Surrogate-model predictions

1. bixbyite In$_{2}$O$_{3}$ (Ia-3, cubic), pair made of Na in an interstitial position and Y substituting for In (Na$_{i}$–Y$_{In}$): surrogate hybrid DFT (HSE06) E$_{bind}$ for Fermi level in the middle of the gap (isolated defects minus complex) 0.02 eV
2. ZrO2 (P42/nmc), Si migration by the interstitial mechanism, tetragonal, charge +2: ML-estimated DFT (r2SCAN) migration barrier 1.76 eV